Properties predicted by machine learning for materials that may not exist (not calculations)

ML-r2SCAN run on Co6MgGa5 (space group Immm) finished: largest spin moment within a sphere = 0.91 μB
ML-r2SCAN run on VAlB4 (space group Immm) finished: largest spin moment within a sphere = 0.74 μB
ML-r2SCAN run on Zr2Ti7Mn5Ga2Ir (space group P-3m1) finished: largest spin moment within a sphere = 3.19 μB
ML-r2SCAN+U run on BiNiCuCl6 (space group P42nm) finished: largest spin moment within a sphere = 1.73 μB
ML-r2SCAN+U+rVV10 run on Fe3SbO2F8 (space group Cc) finished: largest spin moment within a sphere = 3.97 μB
ML-r2SCAN run on Sc5Co4Zn (space group P-42m) finished: largest spin moment within a sphere = 1.31 μB
ML-r2SCAN run on Sr4VInIr6Pd2 (space group Fmm2) finished: largest spin moment within a sphere = 0.71 μB
ML-r2SCAN run on Sc6Ni2In (space group P3221) finished: largest spin moment within a sphere = 0.16 μB
ML-r2SCAN+U+rVV10 run on Mn6Ni4Pd5Cl30 (space group C2/m) finished: largest spin moment within a sphere = 4.30 μB
ML-r2SCAN+rVV10 run on Rb3La3USe8 (space group R-3m) finished: largest spin moment within a sphere = 2.02 μB
ML-r2SCAN+U run on Na4PbMnO6 (space group C2) finished: largest spin moment within a sphere = 2.71 μB
ML-r2SCAN+U run on Ba2YCr3O7 (space group Pmmm) finished: largest spin moment within a sphere = 2.82 μB
ML-r2SCAN run on V3Pd13 (space group Amm2) finished: largest spin moment within a sphere = 1.57 μB
ML-r2SCAN run on Ho6In3Ni2Pd (space group P-4m2) (remark: 4f moments left out) finished: largest spin moment within a sphere = 0.27 μB
ML-r2SCAN run on Co3Al4 (space group R-3m) finished: largest spin moment within a sphere = 0.70 μB
ML-r2SCAN run on Gd2ZrNi12P8 (space group Cmmm) finished: largest spin moment within a sphere = 7.06 μB